- CaO5Tm2Zn (Pnma, no. 62): ML-r²SCAN shifted to the HSE06 gap refractive index at 589 nm (along c) 2.0